| Compound | Space group | Case | Functional | E_vac − E_VBM [eV] |
|---|---|---|---|---|
| AuCu2TaS4 (gold copper tantalum sulfide) | P-42m | (101)-oriented surface, from the bulk band edges | ML-HSE | 5.96 |
| Al3NbO6 (aluminum niobium oxide) | C2/m | (131)-oriented surface, from the bulk band edges | ML-r2SCAN+rVV10 | 4.18 |
| Rb3SbS3(100) surface | P213 | from the bulk band edges | ML-r2SCAN+rVV10 | 4.07 |
| Fr4MnGe3As2S11(111) surface | P21/c | from the bulk band edges | ML-HSE | 5.25 |
| Li5US5 (lithium uranium sulfide) | C2/m | (100)-oriented surface, from the bulk band edges | ML-HSE | 5.63 |
| nickel pyrovanadate (Ni2V2O7) | C2/c | (11-1)-oriented surface, from the bulk band edges | ML-r²SCAN | 7.67 |
| CoIrF6 (cobalt iridium fluoride) | R-3 | (3-2-12)-oriented surface, from the bulk band edges | ML-r2SCAN+U | 7.60 |
| AlTaWO7 (aluminum tantalum tungsten oxide) | Cc | (13-1)-oriented surface, from the bulk band edges | ML-r²SCAN | 8.29 |
| Ba2NaSiPO3(110) surface | I4/mmm | from the bulk band edges | ML-r2SCAN+rVV10 | 2.75 |
| Al2GeSe4 | R-3m | (0001) surface, from the bulk band edges | ML-r2SCAN+rVV10 | 4.89 |
| PdP2O6(001) surface | Pmna | from the bulk band edges | ML-r²SCAN | 8.39 |
| BaCrTeO6(10-2) surface | Pm | from the bulk band edges | ML-r2SCAN+U | 5.76 |